# Approximate values from a learned model for known or invented materials

1. MnV2CuHg2 in P4/mmm: ML-r²SCAN predicted band-gap energy 0.0 eV
2. Sc4Ir2Cu in R-3m: ML-r²SCAN predicted band-gap energy 0.0 eV
3. CsAuZn in P-3m1: ML-LDA predicted band-gap energy 0.0 eV
4. ScRuSi2 in P2_1/m: ML-r²SCAN predicted band-gap energy 0.0 eV